Surrogate-model predictions

{"formula": "L12 ScRh₃(100) on top of orthorhombic Au₂O₃(010)", "xc": "surrogate r2SCAN+rVV10", "remark": "this method failed a lab check: work of separation", "work of separation [J/m²]": 4.71}
{"formula": "hexagonal PbI₂(0001) [4H polytype] on top of orthorhombic Sb₂Se₃(100)", "xc": "surrogate r2SCAN+rVV10", "work of separation [J/m²]": 0.17}
{"formula": "CsCl-type SmRh(110) on top of cubic SiGe(110)", "xc": "surrogate r2SCAN+rVV10", "remark": "this method failed a lab check: work of separation", "work of separation [J/m²]": 2.58}
{"formula": "tetragonal Nb₄N₅(100) on top of cubic YSb(100)", "xc": "surrogate r2SCAN+rVV10", "work of separation [J/m²]": 1.41}
{"formula": "rhombohedral NaHoS₂(101̄4) on top of tetragonal ZrO₂(001)", "xc": "surrogate r2SCAN+rVV10", "work of separation [J/m²]": 0.73}
{"formula": "AlB2-type YbSi₂(112̄0) on top of orthorhombic Zr₂Se(010)", "xc": "surrogate r2SCAN+rVV10", "work of separation [J/m²]": 2.25}
{"formula": "hexagonal AuSn(101̄0) on top of trigonal Er₂O₂Se(0001)", "xc": "surrogate r2SCAN+rVV10", "remark": "this method failed a lab check: work of separation", "work of separation [J/m²]": 0.6}
{"formula": "Fd-3m YRh2(100) on Pm-3m VIr3(100)", "xc": "surrogate r2SCAN+rVV10", "work of separation [J/m²]": 5.11}
{"formula": "mullite-type Bi₂Al₄O₉(100) on top of cubic GaAs(100)", "xc": "surrogate r2SCAN+rVV10", "work of separation [J/m²]": 1.02}
{"formula": "P6/mmm YGa2(10-11) on I4/mmm In(101)", "xc": "surrogate r2SCAN+rVV10", "work of separation [J/m²]": 1.5}
{"formula": "tetragonal La₂O₂Te(101) on top of hexagonal CdS(101̄0)", "xc": "surrogate r2SCAN+rVV10", "work of separation [J/m²]": 0.86}
{"formula": "cubic V₃Sb(110) on top of tetragonal InGaAs₂(100) [zincblende (110)]", "xc": "surrogate r2SCAN+rVV10", "remark": "this method failed a lab check: work of separation", "work of separation [J/m²]": 3.65}
{"formula": "cubic CoAl(100) on top of tetragonal BaTe₃(001)", "xc": "surrogate r2SCAN+rVV10", "remark": "this method failed a lab check: work of separation", "work of separation [J/m²]": 2.76}
{"formula": "cubic Pd₁₃Te₃(111) on top of trigonal TiS₂(0001)", "xc": "surrogate r2SCAN+rVV10", "remark": "this method failed a lab check: work of separation", "work of separation [J/m²]": 1.46}
{"formula": "face-centered cubic Ni(111) on top of rhombohedral NaNO₃(0001)", "xc": "surrogate r2SCAN+rVV10", "remark": "this method failed a lab check: work of separation", "work of separation [J/m²]": 1.42}
{"formula": "hexagonal Li₃P(101̄0) on top of zinc-blende ZnTe(111)A", "xc": "surrogate r2SCAN+rVV10", "work of separation [J/m²]": 0.97}